formula; space group; system; functional; isotopically pure κph [W/m-K]
SnGeO2; I-42d; at 300 K; ML-r2SCAN; 2.66